Approximate values: calculated results with some random noise added.

For reference, the approximate r2SCAN+rVV10 with HSE06 band edges CBM of BiOI relative to WSi2N4 for the BiOI/WSi2N4 vdW heterojunction is -1.78 eV.
With approximate HSE06, the metastable trap depth E_c − E_t (−/2−) for a Si dopant on a Zr site complexed with a vacancy on the Zr sublattice (Si_Zr–V_Zr) in monoclinic zirconia (#14) is about 3.2 eV.
The approximate HSE06 functional places the interfacial segregation energy relative to bulk GaAs for Mn substituting for Al or Ga at the Al0.5Ga0.5As/GaAs(001) interface (2D concentration of 1.56×10¹⁴ atoms per cm²) at 0.06 eV.
If you need the segregation energy relative to bulk silicon for Cl in an interfacial interstitial site of the Ge-on-Si(111) heterostructure (2D concentration of 1.95×10¹⁴ atoms per cm²) (remark: another sort of site lies lower), approximate r²SCAN gives about -0.2 eV.
Checked the approximate PBE0 trap level E_t − E_v (3+/+) for a vacancy on the O sublattice complexed with interstitial H (V_O–H_i) in C-type scandium oxide (remark: the atom fills the vacancy) and got about 2.72 eV.
For reference, the approximate HSE06 metastable trap level E_t − E_v (2−/3−) for a La dopant on an Al site complexed with a Si dopant on an Al site (La_Al–Si_Al) in sapphire (alumina) (remark: some electrons of La_Al–Si_Al(-3) may be the host's own) is 7.84 eV.
The metastable trap level E_t − E_v (4+/3+) that approximate PBE0 assigns to C on O's site next to Zn on In's site in bixbyite In2O3 (Ia-3) is about 0.97 eV.
Our approximate HSE06 estimate of the metastable trap depth E_c − E_t (+/0) for C on O's site next to Ti on Hf's site in monoclinic HfO2 (P21/c) is about 2.43 eV.
